Estimates, from a fitted model

# ML-estimated energy gap [electron volts]; ML-estimated thermal conductivity [W/(m K)]; ML-estimated Debye temperature θ_D [kelvins]
barium sodium gallium oxide (BaNa5Ga3O8) is 4.18, 2.2, 386
Si0.8Ge0.2O2 is 7.33, 4.1, 522
Al0.04In0.96Cu0.68Ag0.3Te2 is 0.97, 1.5, 183
Ar0.2S0.8 is 2.69, 2.1, 175
lanthanum zirconium iron selenide (La6Zr3Fe2Se17) is 0.56, 0.8, 234
KNi2BiO3 is 1.20, 9, 243
cesium cadmium zinc sulfide (Cs2Cd0.21Zn5.79S7) is 3.51, 1.4, 253
cadmium yttrium silver selenide (CdYAgSe3) (Pnma) is 1.85, 0.8, 196